To the reader: each result here is what a machine-learned model estimates the named functional would give, not a calculation or measurement. Some random noise has been added.

For reference, the surrogate r2SCAN interfacial work of separation (both surfaces relaxed, impurity retained by the one that binds it more strongly) for TiN(001) on MnP-type PtSi(111) with an amount of Cr equivalent to 0.20 ML between them (remark: not checked against measurements) is 1.7 J/m².
With surrogate r2SCAN, the separation energy per unit area (after relaxation, impurity kept on the side that minimizes the energy) for the Cr(110)/baddeleyite-type ZrO2(111) junction incorporating 6.1e14 Cl atoms per square centimetre (remark: not checked against measurements) is 0.1 J/m².
With surrogate r2SCAN+rVV10, the relaxed separation work (lower of the values for leaving the impurity on the film or on the substrate) for the W(110)/V-ended V3Si(001) (A15 structure) boundary decorated with a sheet density of 1.0e15 N atoms per cm² (remark: this method has passed no lab check, and failed one on pairs that react) is 4.15 J/m².
What does surrogate r2SCAN+rVV10 give for the separation energy per unit area (after relaxation, impurity kept on the side that minimizes the energy) of a layer of Au(001) on a substrate of IrO2(100) (rutile structure) with 0.80 ML of Al sandwiched between them (remark: this method has passed no lab check, and failed one on pairs that react)? 2.8 J/m².
According to surrogate r2SCAN+rVV10, the relaxed separation work (lower of the values for leaving the impurity on the film or on the substrate) for a film of NiAl(110) on Sc2O3(110) (bixbyite structure) with 5.9e14 F atoms per square centimetre at the interface (remark: this method failed a lab check: a work of adhesion's change between two substrates) equals 1.2 J/m².
Estimated relaxed separation work for Ag(111)/Hf-ended aluminium diboride-type HfB2(0001) with H at 3.4 atoms per nm² between film and substrate (remark: this method has passed no lab check, and failed one on pairs that react) (surrogate r2SCAN+rVV10): 2.8 J/m2.
Note that the surrogate r2SCAN+rVV10 film-substrate work of separation (including relaxation, with the impurity remaining on the surface where it is more stable) for Cu3Au(111) on TiSi2(111) (C49 structure) with Mg impurities at 3.6e14 cm⁻² between them (remark: this method has passed no lab check, and failed one on pairs that react) is 1.8 J/m2.
The surrogate r2SCAN+rVV10 result for the relaxed interfacial work of separation of YF3(010) (β-YF3 structure) coated with La(001), with Cl at a dose of 6.0e14 cm^-2 at the boundary (remark: this method failed a lab check: a work of adhesion's change between two substrates) is 0.53 J/m².
For the film-substrate work of separation (including relaxation, with the impurity remaining on the surface where it is more stable) for Cu(111) bonded to NaTaO3(010) (orthorhombic perovskite structure) with 5.6 F atoms per square nanometre in between (remark: this method failed a lab check: a work of adhesion's change between two substrates), the surrogate r2SCAN+rVV10 value is about 0.9 J/m2.
For the interface between CuAu(101) and Si-ended X1 oxyorthosilicate-type La2SiO5(010) containing B at a coverage of 0.40 ML (remark: this method failed a lab check: a work of adhesion's change between two substrates), surrogate r2SCAN+rVV10 gives the relaxed separation work (lower of the values for leaving the impurity on the film or on the substrate) as about 1.3 J/m2.
Surrogate r2SCAN work of separation for the Na(110)/TaB(111) (CrB structure) stack with B at an areal density of 5.7 nm^-2 between the layers (remark: not checked against measurements): about 1.3 J/m2.
The surrogate r2SCAN+rVV10 prediction for the interfacial work of separation (both surfaces relaxed, impurity retained by the one that binds it more strongly) of Ti-ended 211 MAX-type Ti2SC(0001) covered first with 1.3e15 Cl atoms per square centimetre and then with Cu(111) (remark: this method has passed no lab check, and failed one on pairs that react) is 0.6 J/m².
Our surrogate r2SCAN+rVV10 estimate of the relaxed separation work (lower of the values for leaving the impurity on the film or on the substrate) for NiAl(110) on antifluorite-type Li2O(110) with 4.5e14 atoms/cm² of Cl where the two meet (remark: this method failed a lab check: a work of adhesion's change between two substrates) is 0.42 J/m2.
The surrogate r2SCAN relaxed interfacial work of separation for In(101) deposited over 9.0e14 atoms/cm² of S on Hf-ended orthorhombic perovskite-type SrHfO3(101) (remark: not checked against measurements) is 0.4 J/m².
Evaluating the work of adhesion (energy per area to part the interface into relaxed surfaces, leaving the impurity where the energy is lower) for the Pd(111)/WC-ended W2C(110) (ζ-Fe2N structure) boundary decorated with 10.0 atoms of C per square nanometre (remark: this method has passed no lab check, and failed one on pairs that react) with surrogate r2SCAN+rVV10 gives 2.8 J/m².
When Os(0001) on MoN(10-10) (δ-MoN structure) with 1.3e15 O atoms per square centimetre trapped beneath the film (remark: this method has passed no lab check, and failed one on pairs that react) is treated with surrogate r2SCAN+rVV10, the work of separation (relaxed separated slabs minus the joined interface, per unit area, with the impurity on its preferred side) is 1.8 J/m2.
Using surrogate r2SCAN, we find that the work of separation after relaxation for the Ca(111)/bixbyite-type Sc2O3(110) interface after the addition of 13.2 atoms/nm² of Si (remark: not checked against measurements) is about 0.76 J/m2.
